# Output of a DFT surrogate for real and hypothetical materials

1. La4 P1 Re1 Se2 [P2/m]: ML-r2SCAN+rVV10 intraband plasma frequency 2.08 eV